Estimated by a model fitted to DFT

Calculations on the S(Si)–Li(i) complex in silicon with ML-estimated HSE yield an E_bind for neutral defects (isolated defects minus complex) of 0.78 eV.

Calculations on the Ca(Zn)–H(i) complex in zinc(II) oxide with ML-HSE yield an E_bind for (Ca(Zn)–H(i))• formed from Ca(Zn)× + H(i)• (isolated defects minus complex) of 0.23 eV.

With estimated HSE, we obtain for Ba on Ga's site next to interstitial F in wurtzite GaN (P63mc) an E_bind for neutral defects (isolated defects minus complex) of 1.59 eV.

Calculations on a pair made of a H interstitial and a vanadium interstitial in germanium with surrogate HSE yield an E_bind for (H(i)–vanadium(i))× formed from H(i)′ + vanadium(i)• (isolated defects minus complex) of 1.58 eV.

Calculations on Cl on O's site next to interstitial Fe in alpha-Al2O3 (R-3c) with estimated HSE yield an E_bind for (Cl(O)–Fe(i))′ formed from Cl(O)′ + Fe(i)× (isolated defects minus complex) of 0.78 eV.

With surrogate HSE, we obtain for Mg on C's site next to interstitial Li in C (Fd-3m) an E_bind for (Mg(C)–Li(i))′ formed from Mg(C)′′ + Li(i)• (isolated defects minus complex) of 4.25 eV.

With ML-HSE, we obtain for the complex formed by substitutional Mn on the Ce site and a Fe interstitial defect in fluorite ceria an E_bind for (Mn(Ce)–Fe(i))′ formed from Mn(Ce)′′ + Fe(i)• (isolated defects minus complex) of 1.53 eV.

Calculations on the Cl(C)–F(C) complex in 4H-silicon carbide with estimated HSE yield an E_bind for EF at the CBM (isolated defects minus complex) of 1.69 eV.

With ML-predicted HSE, we obtain for the Sc(Ga)–Zr(Ga) complex in β-gallium(III) oxide an E_bind for EF at midgap (isolated defects minus complex) of 0.08 eV.

Calculations on the Te(O)–C(i) complex in baddeleyite-type hafnia with surrogate HSE yield an E_bind for (Te(O)–C(i))•• formed from Te(O)× + C(i)•• (isolated defects minus complex) of 1.25 eV.

With ML-estimated HSE, we obtain for the C(In)–V(P) complex in indium(III) phosphide an E_bind for EF at the CBM (isolated defects minus complex) of 1.14 eV.

With estimated HSE, we obtain for interstitial Cl next to interstitial H in wurtzite AlN (P63mc) an E_bind for (Cl(i)–H(i))× formed from Cl(i)′ + H(i)• (isolated defects minus complex) of 1.77 eV.